1. carbon(100) [Fd-3m] deposited on magnesium aluminate (111) [Fd-3m]: ML-r2SCAN+rVV10 with HSE06 band edges valence band lineup (C measured from MgAl2O4) 2.05 eV
2. aluminum(110)/1L-SnSe contact: ML-r2SCAN+rVV10 work per unit area to rigidly separate the interface 1.04 J/m²
3. non-crystalline Y2O3–Nb2O5–Al2O3–La2O3 (63 mol% Y2O3, 23 mol% Nb2O5, 8 mol% Al2O3, 6 mol% La2O3): ML-r2SCAN with HSE06's shift (remark: a learned potential made the glass; this method failed a lab check) predicted Tauc gap 4.62 eV
4. tantalum on a 3C-SiC(100) substrate: ML-DFT-r2SCAN specific interfacial energy 1.48 J/m²